Surrogate-model predictions

estimated HSE06 predicts that a S-on-O substitution paired with N at an interstitial site (S_O–N_i) in β-gallium(III) oxide (C2/m, No. 12) (remark: shallow levels aren't counted) has a (+1/+3) defect level above the top of the valence band of 1.7 eV.

ML-estimated HSE06 predicts that a Ge-on-Mg substitution paired with an O vacancy defect (Ge_Mg–Vac_O) in rocksalt magnesia (remark: shallow levels aren't counted) has a (+3/+4) defect level above the top of the valence band of 1.57 eV.

ML-estimated HSE06 gives a Sc-on-Ca substitution paired with a Te-on-F substitution (Sc_Ca–Te_F) in α-calcium fluoride (remark: shallow levels aren't counted) a (+1/+2) defect level above the top of the valence band of 3.14 eV.

ML-estimated HSE06 predicts that a Hf-on-La substitution paired with a Sr-on-La substitution (Hf_La–Sr_La) in rhombohedral LAO (remark: shallow levels aren't counted) has a (-1/0) defect level above the top of the valence band of 4.98 eV.

surrogate HSE06 gives Nb on Zn's site next to Ti on Ga's site in InGaZnO4 (P2/m) (an ordered alloy) (remark: shallow levels aren't counted) a (+3/+4) defect level above the top of the valence band of 1.93 eV.

estimated HSE06 predicts that a Na-on-Zn substitution paired with a Na-on-Zn substitution (Na_Zn–Na_Zn) in wurtzite zinc(II) oxide (remark: shallow levels aren't counted) has a (-2/-1) defect level above the top of the valence band of 0.49 eV.

ML-estimated HSE06 predicts that substitutional As paired with Cu at an interstitial site (As_C–Cu_i) in diamond (carbon) (remark: shallow levels aren't counted) has a (0/+1) defect level above the top of the valence band of 2.68 eV.

ML-predicted HSE06 predicts that an Y-on-Si substitution paired with a Si vacancy defect (Y_Si–Vac_Si) in low quartz (silicon dioxide) (remark: shallow levels aren't counted) has a (-5/-3) defect level above the top of the valence band of 6.34 eV.

estimated HSE06 predicts that an As-on-Al substitution paired with H at an interstitial site (As_Al–H_i) in sapphire (aluminum oxide) (remark: shallow levels aren't counted) has a (+1/+3) defect level above the top of the valence band of 3.05 eV.

ML-HSE06 predicts that Be at an interstitial site paired with interstitial O (Be_i–O_i) in monoclinic zirconium dioxide (P2_1/c, No. 14) (remark: shallow levels aren't counted) has a (+2/+3) defect level above the top of the valence band of 0.47 eV.

ML-predicted HSE06 gives a Si vacancy defect paired with K at an interstitial site (Vac_Si–K_i) in beta-silicon nitride (P6_3/m, No. 176) (remark: shallow levels aren't counted) a (-2/-1) defect level above the top of the valence band of 2.34 eV.

surrogate HSE06 gives a Ni-on-Ge substitution paired with C at an interstitial site (Ni_Ge–C_i) in rutile germania (P4_2/mnm, No. 136) (remark: shallow levels aren't counted) a (0/+2) defect level above the top of the valence band of 1.82 eV.

ML-predicted HSE06 gives a Ge-on-Be substitution paired with a La-on-Be substitution (Ge_Be–La_Be) in wurtzite beryllia (remark: shallow levels aren't counted) a (-1/+1) defect level above the top of the valence band of 7.22 eV.

ML-estimated HSE06 predicts that interstitial F next to interstitial Mn in ZnTe (F-43m) (remark: shallow levels aren't counted) has a (0/+1) defect level above the top of the valence band of 0.6 eV.

ML-HSE06 gives In on Al's site next to Sb on Al's site in wurtzite AlN (P63mc) (remark: shallow levels aren't counted) a (-1/0) defect level above the top of the valence band of 5.33 eV.

ML-HSE06 predicts that a P-on-Hf substitution paired with a W-on-Hf substitution (P_Hf–W_Hf) in HfZrO4 (HZO) (Pc, No. 7) (ordered alloy) (remark: shallow levels aren't counted) has a (-1/+1) defect level above the top of the valence band of 4.25 eV.

ML-predicted HSE06 gives a Zr-on-Hf substitution paired with Na at an interstitial site (Zr_Hf–Na_i) in monoclinic hafnia (P2_1/c, No. 14) (remark: shallow levels aren't counted) a (-1/0) defect level above the top of the valence band of 5.45 eV.

ML-predicted HSE06 predicts that As on C's site next to Ga on Si's site in 4H-SiC (P63mc) (remark: shallow levels aren't counted) has a (0/+1) defect level above the top of the valence band of 0 eV.

estimated HSE06 predicts that a Sr-on-W substitution paired with H at an interstitial site (Sr_W–H_i) in 2H-tungsten diselenide (remark: shallow levels aren't counted) has a (0/+1) defect level above the top of the valence band of 0.17 eV.

ML-predicted HSE06 predicts that a Hf-on-Mo substitution paired with a Si-on-S substitution (Hf_Mo–Si_S) in 2H-molybdenum disulphide (P6_3/mmc, No. 194) (remark: shallow levels aren't counted) has a (-1/0) defect level above the top of the valence band of 0.4 eV.

estimated HSE06 predicts that a Mg-on-In substitution paired with a Te-on-O substitution (Mg_In–Te_O) in cubic indium(III) oxide (remark: shallow levels aren't counted) has a (+1/+3) defect level above the top of the valence band of 1.33 eV.

ML-estimated HSE06 predicts that a Be-on-B substitution paired with an I-on-N substitution (Be_B–I_N) in h-boron nitride (remark: shallow levels aren't counted) has a (-1/+1) defect level above the top of the valence band of 4.59 eV.

estimated HSE06 predicts that a B-on-Si substitution paired with a Lu-on-Si substitution (B_Si–Lu_Si) in sinoite (disilicon dinitride oxide) (remark: shallow levels aren't counted) has a (0/+1) defect level above the top of the valence band of 0.47 eV.

ML-predicted HSE06 predicts that Hf on Ga's site next to interstitial N in wurtzite GaN (P63mc) (remark: shallow levels aren't counted) has a (+1/+2) defect level above the top of the valence band of 0.93 eV.